Q: What does ML-r2SCAN with HSE06 band edges give for interstitial Mg in MgO3Si [Cmcm] (in the growth that favours it most) (remark: further charges may be stable)?
A: The defect formation energy E^f for a mid-gap Fermi level is 5.82 eV.

Q: What does ML-r2SCAN+rVV10 give for a thallium bismuth telluride (10-14) (R-3m)/CaZn2P2(0001) (P-3m1) junction (remark: this method failed a lab check)?
A: The work of separation is 0.58 J/m^2.

Task: estimate the ML-r2SCAN+rVV10 result for Fr4BiAs2Br9Cl14 [Cmcm].
Answer: hole effective mass mp* 2.72 m₀

Task: estimate the ML model of a dielectric-dependent hybrid + spin-orbit coupling result for PbZr0.5Ti0.5O3/SrHf0.25Ti0.75O3 on Sr0.5Ca0.5HfO3(001) (remark: this method failed a lab check).
Answer: VBM of the first layer relative to the second layer 0.78 eV

Q: What does ML-r2SCAN+rVV10 give for 1L gallium telluride on a titanium diselenide electrode?
A: The work of separation without relaxation is 0.25 J/m^2.

Task: estimate the ML-r2SCAN with HSE06 band edges result for a Li substitutional on Zn in O2SSeSr2Zn2 [P3m1] (remark: further charges may be stable).
Answer: (0/-) charge transition level above the VBM 0.43 eV

Q: What does ML-r2SCAN+rVV10 give for Sr6KBi2 [P-62m]?
A: The intraband plasma frequency is 1.19 eV.

Q: What does ML-HSE06 give for interstitial O in C4H5O4NS [P-1] (remark: further charges may be stable)?
A: The (+/0) charge transition level above the VBM is 0.84 eV.

Q: What does ML-r2SCAN+U give for copper nickel niobium oxide (CuNi7Nb16O48) [P-1]?
A: The bulk modulus K is 178 GPa.

Q: What does ML-r²SCAN give for non-crystalline silicon boron zirconium oxynitride (Si0.81B0.11Zr0.08O0.669N0.851) (remark: a learned potential made the glass)?
A: The total dielectric constant (electronic + ionic) is 7.28.

Task: estimate the ML-r2SCAN+rVV10 result for an antimony trisulfide (101) (Pnma)/Cs2P3(001) (Fmmm) junction (remark: this method failed a lab check).
Answer: work of separation 0.36 J/m^2

Task: estimate the ML-r²SCAN result for amorphous SiO2/HfO2 with an oxide layer of 50% P and 50% V (remark: a learned potential made the glass; this method failed a lab check; the HfO2 is largely crystalline).
Answer: threshold voltage shift -0.387 V

Q: What does ML-r²SCAN give for the (10-11) face of yttrium scandium selenide (Y3ScSe6) [R-3]?
A: The Ead of N using r²SCAN is 1.20 eV.

Task: estimate the ML-r2SCAN+rVV10 result for RuAl(110) on Si3N4(0001) (α-silicon nitride structure) (remark: this method failed a lab check).
Answer: work of separation 2.42 J/m^2

Q: What does ML-r2SCAN+rVV10 give for Ba4Br4Ca4N3P [R-3m]?
A: The hole effective mass mp* is 4.4 m₀.

Task: estimate the ML-HSE06 + spin-orbit coupling result for the ZnCdSe (87.5% Zn)–In0.125Al0.6875Ga0.1875As0.875P0.125 heterointerface, (001) orientation, at the in-plane lattice constant of GaAs (remark: this method failed a lab check).
Answer: VBM of the first layer relative to the second layer -0.52 eV

Q: What does ML-r²SCAN give for Ga7K2Na6SbTe16 [R3]?
A: The modulus of rigidity (G) is 9.8 GPa.

Task: estimate the ML-r2SCAN+rVV10 result for Rb3P2I9 [P-3m1].
Answer: modulus of rigidity (G) 7.8 GPa

Task: estimate the ML-r²SCAN result for the AsCaCsO4(001) surface [P2_1/m].
Answer: ionization potential 4.84 eV

Q: What does ML-r2SCAN+rVV10 give for non-crystalline Hf0.66Si0.22La0.12O1.94 (remark: a learned potential made the glass)?
A: The density ρ is 7.48 g/cm³.

Q: What does ML-r2SCAN+U give for sodium nickel hydride (NaNiH3) [Pm-3m] (remark: without LO-TO splitting)?
A: The maximum zone-center phonon frequency (no LO-TO splitting) is 1392 1/cm.

Task: estimate the ML-r2SCAN with HSE06 band edges result for α-FeSi2 deposited on gallium nitride (0001) (remark: this method failed a lab check).
Answer: n-type SBH 0.74 eV

Q: What does ML-r²SCAN give for La2CuTeO6 [I4/m]?
A: The bulk modulus K is 139 GPa.

Q: What does ML-r²SCAN give for CsSiTe2 [P1]?
A: The ΔHf is -0.68 eV/atom.